| crystal | space group | theory | F<sub>vib</sub> including zero-point energy at 100 K [meV per atom] |
|---|---|---|---|
| Li2PbSiS4 | Fmm2 | ML-r²SCAN | 40.9 |
| Ti<sub>3</sub>Rh | No. 223 | ML-r²SCAN | 28.8 |
| K<sub>2</sub>VAt<sub>2</sub>F<sub>4</sub> | No. 69 | ML-r2SCAN+U | 26.2 |
| SrTi<sub>7</sub>N<sub>8</sub> | No. 225 | ML-r²SCAN | 68.1 |
| CaMoO4 | Cmcm | ML-r2SCAN+U | 66.5 |
| LiInS<sub>2</sub> (lithium indium sulfide) | No. 194 | ML-r²SCAN | 33.4 |
| Bi<sub>4</sub>MgTe<sub>7</sub> | No. 164 | ML-r2SCAN+rVV10 | 6.2 |
| In<sub>2</sub>IrO<sub>6</sub> | No. 58 | ML-r²SCAN | 63.3 |
| Hf2Sn2Te7Se7 | I-4m2 | ML-r2SCAN+rVV10 | 12.6 |
| NiPt2S3 | P41212 | ML-r²SCAN | 42.7 |
| Bi<sub>2</sub>CoAlO<sub>6</sub> | No. 15 | ML-r2SCAN+U | 59.2 |
| Ho<sub>5</sub>ZnSe<sub>4</sub> | No. 87 | ML-r²SCAN | 17.3 |
| Ba<sub>12</sub>Mg<sub>4</sub>Bi<sub>3</sub>Sb<sub>7</sub> | No. 20 | ML-r2SCAN+rVV10 | 7.3 |
| Cs4SnS4 | P-421c | ML-r²SCAN | 12.3 |
| Cs<sub>2</sub>VCl<sub>6</sub> | No. 2 | ML-r2SCAN+U | 19.0 |
| TaN (tantalum mononitride) | No. 221 | ML-r²SCAN | 57.3 |